amorphous Ge62Si11In7Te20 was studied in ML-r2SCAN with HSE06's shift (remark: a learned potential made the glass; this method failed a lab check), where its estimated Tauc gap equals 0.40 eV. Within ML-r2SCAN, cubic Ba₄Ce₃ZnRhO₁₄ [Im3̄m, No. 229] is found to have a formation energy of -2.76 eV per atom. Within ML-HSE06, trigonal Mn₂HfSe₆ [P3̄m1, No. 164] is found to have an estimated band gap of 0.00 eV. Within ML-r2SCAN, TiMoNi14 [P4/mmm] is found to have a formation energy of -0.08 eV per atom. bilayer NiGeS3 was studied in ML-r2SCAN+rVV10 (remark: this method failed a lab check), where its work of separation equals 0.281 J/m². SrMnO2Br [Cmcm] was studied in ML-r2SCAN+U, where its bulk modulus equals 52 GPa. monoclinic La₂AlGe₂ [C2/m, No. 12] was studied in ML-r2SCAN, where its shear modulus equals 41.3 GPa. trigonal CuSnTeO₆ [P3̄1c, No. 163] was studied in ML-r2SCAN+U and HSE06, where its electronic permittivity equals 4.09.